Surrogate-model predictions

According to surrogate DFT-r2SCAN, Au migration by the vacancy mechanism in SiC (space group P63mc) (4H, on Si's site, paired with a vacancy of Si, charge +1) has a migration barrier of 4.22 eV.
At the ML-predicted DFT-HSE06 level, Ruᵢ diffusion in C (space group Fd3̄m, no. 227) (diamond-cubic, q = +2) shows a migration barrier of 3.21 eV.
According to ML-estimated DFT-r2SCAN, Cdᵢ diffusion in HfO₂ (space group Pca2₁, no. 29) (polar orthorhombic, q = +2) has a migration barrier of 1.53 eV.
At the ML-DFT-HSE06 level, Va_Zr-mediated Be_Zr diffusion in ZrO₂ (space group P4₂/nmc, no. 137) (tetragonal, q = -6) shows a migration barrier of 2.28 eV.